At the ML-DFT-r2SCAN level, NSc4 (C2/m, monoclinic) shows a mean ε2 over 800–2500 nm (interband only, no Drude term) of 25.2.